melt-quenched amorphous Al20As5Te24Se51 (at.%) by ML-r2SCAN+rVV10 (remark: a learned potential made the glass) -> gravimetric density 4.54 g cm⁻³
amorphous Al37Hf29Sc24Zr10 oxide by ML-r2SCAN+rVV10 (remark: a learned potential made the glass) -> gravimetric density 5.73 g cm⁻³